Output of a DFT surrogate for known or invented materials.

[ML-r2SCAN+rVV10] rhombohedral rubidium potassium cadmium chloride (Rb3KCdCl6) (#167): hole eff. mass = 10.8 m₀
[ML-r2SCAN with HSE06 band edges] Tb2Se3 (Fddd), Tb vacancy, in the growth that favours it most (remark: further charges may be stable): energy of defect formation with the Fermi level at the gap centre = 2.09 eV
[ML-HSE] triclinic vanadium yttrium oxide (V7Y3O24) (#1): predicted Eg = 3.37 eV
[ML-r²SCAN] tetragonal Ir-In compound Ir8In(101) surface (#139): surface energy σ = 2.32 J m-2